compound	space group	system	theory	remark	result
Be2Ti3O8	P4332	H on O's site, in the growth that favours it most	ML-r²SCAN with HSE06 band edges	further charges may be stable	defect formation energy at mid-gap -0.36 eV
amorphous Fe87Mg13 oxide	-	-	ML-r²SCAN+rVV10	a learned potential made the glass	formation energy E_f -2.12 eV atom⁻¹
single-layer PdSe₂/Pt(111) interface	-	-	ML-r²SCAN+rVV10 with HSE06 band edges	this method failed a lab check	Schottky barrier Φn 1.05 eV
CuAlTe₂(103) deposited on Si(100), lattice match 2	-	-	ML-r²SCAN+rVV10 with HSE06 band edges	-	Ev(film) - Ev(substrate) -0.08 eV
Sr3(PO4)2	R-3m	interstitial O, in the growth that favours it most	ML-r²SCAN with HSE06 band edges	further charges may be stable	defect formation energy at mid-gap 2.66 eV
Li₃TlF₆	P31c	neutral vacant F site, F-rich	ML-r²SCAN+rVV10	-	formation enthalpy 3.34 eV
Ba₄AcTeI₂Cl₇	P1̄	-	ML-r²SCAN+rVV10	-	hole eff. mass 2.93 m0
La2Pb	I4/mcm	-	ML-r2SCAN meta-GGA	-	mean linear CTE at 300 K 13.4 ×10⁻⁶ K⁻¹
Li4Gd2Ti2Ni3O12	P1	-	ML-r²SCAN+rVV10	-	ΔHf -2.63 eV atom⁻¹
SmPd₂Sb₃	P6/mmm	(303̄1) surface plane	ML-r2SCAN meta-GGA	-	work function φ 4.28 eV
HfO₂ with a crystalline CoWC₂ metal gate	-	-	ML-r2SCAN meta-GGA	a learned potential made the glass	rigid work of separation 1.40 J m⁻²
Lu8Mo3WO24	P-3m1	-	ML-r2SCAN meta-GGA	-	predicted Eg 2.23 eV
Li₈HfZn₂O₁₁	P1	-	ML-r2SCAN meta-GGA	-	conduction-band effective mass 1.81 m0
SrSnₓTi₁₋ₓO₃ (x = 0.25)/AgTaₓSb₁₋ₓO₃ (x = 0.25) heterojunction (substrate: YInO₃(001))	-	-	an ML model of a dielectric-dependent hybrid+SOC	this method failed a lab check	Ec(second layer) - Ec(first layer) -1.13 eV
ordered LaSb₀.₂₅As₀.₇₅	Cmmm	-	ML-r2SCAN meta-GGA	-	compression modulus 66 GPa
melt-quenched amorphous SiO₂-Sc₂O₃-TiO₂ (molar ratio 85.9:8.7:5.4)	-	-	an ML model of a learned potential	-	ρ 2.36 g cm⁻³
Ti₃V₁₀O₁₆	Pm3̄n	-	ML-r²SCAN+U	-	predicted Eg 0.90 eV
MgNb₃Ir₄Ru₈	Cmmm	(130) surface plane	ML-r2SCAN meta-GGA	-	work function φ 4.47 eV
V₄GaC₂	P6₃/mmc	neutral vacant Ga site, Ga-rich	ML-r2SCAN meta-GGA	-	formation enthalpy 2.75 eV
MgZn2Se3	Cc	Fe on Mg's site	ML-HSE06 hybrid DFT	further charges may be stable	(0/+1) thermodynamic transition level above the valence band edge 0.58 eV
alpha-aluminium	-	dilute Sn impurity	ML-r2SCAN meta-GGA	-	solution energy E_sol (elemental solute reference) 1.14 eV
GaP₁₋ₓSbₓ (x = 0.75)/ZnSe heterojunction (substrate: InP(001))	-	-	ML-HSE06+SOC	this method failed a lab check	Ec(second layer) - Ec(first layer) -0.19 eV
melt-quenched amorphous La₂O₃-SiO₂-Y₂O₃ (molar ratio 50.4:47.3:2.3)	-	-	ML-r2SCAN meta-GGA	a learned potential made the glass	energy of formation -3.47 eV atom⁻¹
BiSbSe₄	Cm	-	ML-r²SCAN+rVV10	-	hole eff. mass 0.52 m0